Estimates, from a fitted model

# ML-estimated Debye characteristic temperature [K]
S$_{0.15}$Se$_{0.85}$ is 152
B6 Cr12 Eu1 is 635
Pd3 Sb1 Y1 is 218
Cs2 Sn14 Ta15 is 249
Mg3 N1 Zn1 is 504
Er1 I1 La2 O4 is 261
Ba1 O12 Pb4 Sr3 (space group P1) is 343
Fe0.7Be0.3Pd2Te2 is 191
Rb2Pd3S4 is 165
Cr6 Ni1 Sn6 is 329
Eu1 Ni2 Pb2 is 161
Eu1 In2 Rh2 is 203
Ca1 S1 Se1 is 305
Cu$_{0.23}$Na$_{0.77}$SbO$_{3}$ is 438
Al3 Tl1 (space group Imm2) is 220
Si3Sb7 is 226